Machine-learning estimates, not calculations

Task: estimate the ML-r²SCAN+rVV10 result for the Zn(0001)/orthorhombic perovskite-structured LaInO3(100) interface (remark: this method failed a lab check: a work of adhesion's change between two substrates).
Answer: ideal work of separation (W_sep) 1.06 J/m²

Q: What does ML-r²SCAN+rVV10 give for a tetragonal NbPd3(001)/hexagonal ZrB2(0001) stack?
A: The separation work is 5.42 J/m².

Task: estimate the ML-r²SCAN+rVV10 result for a fcc Al(111)/trigonal AlPO4(10-10) stack (remark: this method failed a lab check: work of separation).
Answer: separation work 0.65 J/m²

Q: What does ML-r²SCAN+rVV10 give for an orthorhombic AlO2H(100)/cubic CdS(110) stack?
A: The separation work is 0.6 J/m².

Task: estimate the ML-r²SCAN+rVV10 result for the Pd(111)/CuAl2-structured W2B(101) interface (remark: this method has passed no lab check, and failed one on pairs that react).
Answer: ideal work of separation (W_sep) 4.8 J/m²

Q: What does ML-r²SCAN+rVV10 give for a cubic CsPbF3(100)/orthorhombic Ta3I7(001) stack?
A: The separation work is 0.23 J/m².

Q: What does ML-r²SCAN+rVV10 give for I-4 Ni3P(100) on Cmcm ScSi(111)?
A: The separation work is 3.03 J/m².

Q: What does ML-r²SCAN+rVV10 give for Pm-3m RbCaF3(110) on Pbam Bi2Al4O9(010)?
A: The separation work is 0.29 J/m².

Q: What does ML-r²SCAN+rVV10 give for a hexagonal MnBi(10-10)/monoclinic As2S3(010) stack (remark: this method failed a lab check: work of separation)?
A: The separation work is 0.83 J/m².

Q: What does ML-r²SCAN+rVV10 give for P-421c Pd4Se(100) on P63/mmc LiNbO2(0001) (remark: this method failed a lab check: work of separation)?
A: The separation work is 1.48 J/m².

Q: What does ML-r²SCAN+rVV10 give for an orthorhombic NiGe(101)/cubic ZnS(111)B stack (remark: this method failed a lab check: work of separation)?
A: The separation work is 1.21 J/m².

Q: What does ML-r²SCAN+rVV10 give for I-43d Bi4Si3O12(100) on Cmcm CsCuO(100)?
A: The separation work is 0.73 J/m².